Y6Ag5Al (Cmmm) by ML-r2SCAN → colour CIELAB (L*) 72.3
Th3Zn9Ga2 (Immm) by ML-r2SCAN → colour CIELAB (L*) 83.7
Mg6FeRh2 (Amm2) by ML-r2SCAN → colour CIELAB (L*) 80.6
SrNi4Si4 (I4/m) by ML-r2SCAN → colour CIELAB (L*) 78.0
Zr3GaNi4 (P4/mmm) by ML-r2SCAN → colour CIELAB (L*) 75.1
Ca4SnGe7Rh4Au4 (P-4m2) by ML-r2SCAN → colour CIELAB (L*) 77.4
Y2RuIn3 (Pmm2) by ML-r2SCAN → colour CIELAB (L*) 77.5
MgZrPt2 (P4/mmm) by ML-r2SCAN → colour CIELAB (L*) 79.7
Ag7Nb5 (Immm) by ML-r2SCAN → colour CIELAB (L*) 83.3
MnAgSn2 (Fm-3m) by ML-r2SCAN → colour CIELAB (L*) 85.7
HfIrBaGa (I-4m2) by ML-r2SCAN → colour CIELAB (L*) 72.8
BaMg6Zn (Amm2) by ML-r2SCAN → colour CIELAB (L*) 90.2